{"compound": "amorphous In0.51Ga0.39Zn0.1O1.45", "method": "ML-r2SCAN+rVV10", "remark": "a learned potential made the glass", "formation energy [eV per atom]": -1.85}
{"compound": "Al", "space_group": "Fm-3m", "system": "dilute Ba solute", "method": "ML-DFT (r2SCAN)", "solution energy relative to the elemental solute [eV]": 3.25}
{"compound": "Ca8As5Se", "space_group": "I-4", "system": "(101) surface", "method": "ML-DFT (r2SCAN)", "E_surf [J/m²]": 0.74}
{"compound": "hexagonal Rb3W2I9 (rubidium tungsten iodide)", "space_group": "P63/mmc", "method": "ML-hybrid DFT (HSE06)", "electronic part of the relative permittivity (ε_el)": 4.13}
{"compound": "Fddd TiSi2(111) on Fm-3m Cu(111)", "method": "ML-r2SCAN+rVV10", "remark": "this method failed a lab check", "work per unit area to separate the interface into two free surfaces [J/m²]": 2.76}
{"compound": "InAs1−xPx (x = 0.1875)/InAs1−xSbx (x = 0.125) interface on InAs0.25P0.75(110)", "method": "ML-HSE06+SOC", "remark": "this method failed a lab check", "ΔE_c (InAs0.875Sb0.125 relative to InAs0.8125P0.1875) [eV]": -0.06}
{"compound": "lead (001) in contact with Zr-terminated zirconium diboride (0001)", "method": "ML-r2SCAN+rVV10", "remark": "this method failed a lab check", "reversible work per unit area to separate the interface into two free surfaces [J/m²]": 2.54}
{"compound": "monoclinic Sr11PbV24O72 (strontium lead vanadium oxide)", "space_group": "Pm", "system": "vanadium vacancy", "method": "ML-r2SCAN with HSE06 band edges", "remark": "further charges may be stable", "(0/−) charge transition level above the VBM [eV]": 1.85}